Estimated by a model fitted to DFT

According to ML-HSE06, the Be-Sr pair (BeGa–SrGa) in beta-Ga2O3 has a binding energy (positive if they attract) (Fermi level at mid-gap) of -0.03 eV.
According to ML-HSE06, the Ga-In pair (GaSi–InSi) in β-Si3N4 has a binding energy (positive if they attract) (Ga_Si(0) + In_Si(-1) → Ga_Si–In_Si(-1)) of 0.17 eV.